# Machine-learning estimates for possibly hypothetical materials (not calculations)

Calculations on Fr₂KSb (F-43m, #216) with ML-DFT (r2SCAN) yield a low-frequency dielectric constant of 15.9.
With ML-DFT (r2SCAN), we obtain for Y₂Ti₃Cu₆Bi₆O₂₁ (P-1, #2) a low-frequency dielectric constant of 37.9.
Calculations on Ca₃La₂In₄RuO₁₄ (P-6m2, #187) with ML-r2SCAN and HSE06 yield a low-frequency dielectric constant of 17.8.
Calculations on Sr₃ZnTeO₆ (C2/c, #15) with ML-PBEsol+U yield a low-frequency dielectric constant of 17.9.
Calculations on Cs₂ScBr₅ (I4mm, #107) with ML-r2SCAN and r2SCAN+rVV10 yield a low-frequency dielectric constant of 6.33.
Calculations on AgCu₂TaP₄ (P-42m, #111) with ML-DFT (r2SCAN) yield a low-frequency dielectric constant of 12.1.
With ML-r2SCAN and r2SCAN+rVV10, we obtain for Cs2HgSe2 (Pbam) a low-frequency dielectric constant of 6.7.
Calculations on Na3Ca3Fe4O9 (P63/m) with ML-r2SCAN+U and HSE06 yield a low-frequency dielectric constant of 13.1.
With ML-DFT (r2SCAN), we obtain for ZnFe₂O₄ (P2₁/m, #11) a low-frequency dielectric constant of 20.2.
With ML-r2SCAN and HSE06, we obtain for Cs₃TeF₈ (P-4m2, #115) a low-frequency dielectric constant of 7.1.
Calculations on CdGaAlSnAs4 (P63mc) with ML-r2SCANh yield a low-frequency dielectric constant of 12.8.
With ML-hybrid DFT (HSE06), we obtain for (NH3)2·H2O (P21/c) a low-frequency dielectric constant of 5.01.